Estimated by a model fitted to DFT

alpha-Al2O3 [R-3c], extra, interstitial Al atom next to an extra, interstitial O atom by ML-HSE06 (remark: shallow levels aren't counted) -> transition level for 0/-1 relative to the VBM 7.02 eV
4H-SiC [P63mc], substitutional Ag on the Si sublattice paired with Nb replacing a Si atom by ML-estimated HSE06 -> energy lowering upon pairing, Ag_Si(-1) + Nb_Si(+1) → Ag_Si–Nb_Si(0) 0.94 eV
HfZrO4 [Pc], K-on-Hf substitution as a nearest neighbour of one La atom in place of a host Zr atom, an ordered alloy by ML-estimated HSE06 (remark: shallow levels aren't counted) -> transition level below conduction band (0/-2) 4.4 eV
Si [Fd-3m], mobile interstitial Re in the +1 charge state, diamond-cubic by ML-predicted r2SCAN -> hopping barrier for long-range diffusion 1.61 eV
beta-Ga2O3 [C2/m], Zn on Ga's site next to interstitial C by ML-predicted HSE06 -> association energy for Zn_Ga(-1) + C_i(+2) → Zn_Ga–C_i(+1) 1.34 eV
rock-salt MgO, 1NN complex of Te occupying one O site with an empty Mg lattice site by ML-HSE06 -> charge-conserving binding energy for Te_O(0) + v_Mg(-2) → Te_O–v_Mg(-2) 1.43 eV
bixbyite Y2O3, Sc on Y's site next to Zn on Y's site by ML-predicted HSE06 -> neutral-state association energy 0.26 eV
monoclinic HfO2, extra Cr atom between lattice sites with the K_i defect as its nearest neighbour by ML-HSE06 (remark: shallow levels aren't counted) -> ε(+5/+4) − E_V 0.94 eV
alpha-quartz SiO2 [P3221], extra, interstitial sodium atom beside substitutional phosphorus on the silicon sublattice by estimated HSE06 (remark: shallow levels aren't counted) -> 0/-2 level, VBM-referenced 7.5 eV
hexagonal GaN, Hf on the Ga site beside a Be atom occupying a Ga site by surrogate HSE06 -> binding energy (positive if they attract) (Fermi level at mid-gap) 0.59 eV
cuprite (Cu2O), extra, interstitial N atom beside a Mn atom at an interstitial site by surrogate HSE06 (remark: shallow levels aren't counted) -> thermodynamic charge transition level (+1/0) from the valence band 1.23 eV
diamond (C), C interstitial paired with a K interstitial by ML-estimated HSE06 (remark: shallow levels aren't counted) -> charge transition level (0/-1) below the conduction band minimum 1.72 eV
monoclinic ZrO2, first-neighbour pair formed by interstitial Ni and the Ca-on-Zr substitution by surrogate HSE06 -> binding energy of the -1 complex 0.84 eV
ZnSe [F-43m], Lu_i in charge state +1, zinc-blende by ML-estimated r2SCAN -> energy barrier for diffusion (excluding formation) 1.18 eV
β-Si3N4, single Si vacancy as a nearest neighbour of Sn occupying one Si site by ML-estimated HSE06 -> binding energy (positive if they attract) (Fermi level at the conduction band's bottom) -1.76 eV
2H-MoS2 [P63/mmc], Nb_Mo substitutional defect next to Ge occupying one Mo site by ML-predicted HSE06 -> binding energy of the pair in charge state -1 -0.07 eV
wurtzite AlN [P63mc], Te_N-Zn_Al pair by estimated HSE06 -> binding energy for E_F pinned at the conduction band's bottom 0.86 eV
crystalline InGaZnO4, with Ga and Zn ordered in rows, Mn on Zn's site next to interstitial F by ML-HSE06 -> binding energy (positive if they attract) (Mn_Zn(+2) + F_i(0) → Mn_Zn–F_i(+2)) 0.67 eV
CdTe [F-43m], migration of interstitial Mo, zinc-blende, charge 0 by ML-r2SCAN -> rate-limiting migration barrier 0.78 eV
hexagonal La2O3 [P-3m1], Cd-on-La substitution with one H atom in an interstitial position as its nearest neighbour by ML-predicted HSE06 (remark: shallow levels aren't counted) -> energy of the 0/-2 transition above the valence band top 3.57 eV
Ge, +2 state of substitutional Mn on the Ge sublattice diffusing with a Ge vacancy, diamond-cubic by ML-estimated r2SCAN -> migration barrier 1.14 eV
TiC [Fm-3m], Mg hopping via vacancies, rock-salt, on Ti's site, paired with a vacancy of Ti by ML-r2SCAN -> activation energy for migration 4.89 eV
GaSb [F-43m], Ar migration by the interstitial mechanism, zinc-blende, charge 0 by surrogate HSE06 -> diffusion barrier 1.01 eV
TiO2, -1 state of the interstitial Au atom, anatase by ML-r2SCAN -> migration barrier 1.02 eV